Within ML-r2SCANh, Lu2WO6 (space group C2/c) is found to have a static relative permittivity of 17.7. amorphous Y74P26 oxynitride with 34% N was studied in ML-r²SCAN (remark: a learned potential made the glass), where its ε(0) equals 17.0. Sr4Sb2O (space group I4mm) (T/K = 300) was studied in ML-r2SCAN+rVV10, where its lattice thermal conductivity κ_pure of isotopically pure material equals 2.11 W/m·K. non-crystalline P69O31 (density 1.858 g/cm³) was studied in ML-r2SCAN+rVV10 (remark: a learned potential made the glass), where its E-modulus equals 38.1 GPa.